Estimated by a model fitted to DFT

At the surrogate r2SCAN level, C_int in charge state 0 in BeO (P63mc) (wurtzite) shows a migration barrier of 1.7 eV. At the ML-predicted r2SCAN level, S substituting Si and migrating via a Si vacancy carrying total charge -1 in SiC (4H) shows a kinetic barrier to long-range diffusion of 4.41 eV. At the ML-predicted r2SCAN level, interstitial Mo atoms in the +6 charge state in bixbyite In2O3 shows a migration enthalpy of 1.9 eV. At the ML-predicted r2SCAN level, diffusing I interstitials, q = -1 in WSe2 (P63/mmc) (bulk 2H) shows a migration barrier of 1.29 eV. At the estimated r2SCAN level, migration of interstitial bromine in SiO2 (P3221) (α-quartz, charge +3) shows a kinetic barrier to long-range diffusion of 0.84 eV. According to estimated r2SCAN, the interstitial Pt atom with charge +2 in diamond has an activation energy for migration of 4.38 eV. At the ML-predicted r2SCAN level, Ta_Zr + V_Zr complex carrying total charge -3 in tetragonal ZrO2 shows a migration barrier of 3.41 eV. At the surrogate r2SCAN level, Cr atom at an interstitial site in the +1 charge state in zinc-blende BAs shows a migration barrier of 1.89 eV. At the estimated r2SCAN level, interstitial Sb diffusion in MgO (Fm-3m) (rock-salt, charge +3) shows a migration barrier of 2.18 eV. At the ML-estimated r2SCAN level, vacancy-assisted F on As sites (with V_As), q = +3 in GaAs (zinc-blende) shows a hopping barrier for long-range diffusion of 2.38 eV. At the ML-r2SCAN level, the interstitial He atom in charge state 0 in zinc-blende AlAs shows a kinetic barrier to long-range diffusion of 0.82 eV. According to ML-r2SCAN, migration of interstitial manganese in ZnTe (F-43m) (zinc-blende, charge +1) has a migration barrier of 0.46 eV. At the ML-estimated r2SCAN level, Pt on interstitial sites [0] in ZnSe (F-43m) (zinc-blende) shows an energy barrier for diffusion (excluding formation) of 0.68 eV. According to surrogate r2SCAN, interstitial palladium diffusion in GeO2 (P42/mnm) (rutile, charge +1) has a migration barrier of 0.42 eV. At the ML-predicted HSE06 level, migration of interstitial cobalt in SnO (P4/nmm) (tetragonal, charge +1) shows a diffusion barrier of 0.75 eV. At the surrogate r2SCAN level, interstitially diffusing Pd with charge +1 in Ga2O3 (C2/m) (β-phase) shows a long-range migration barrier of 0.26 eV.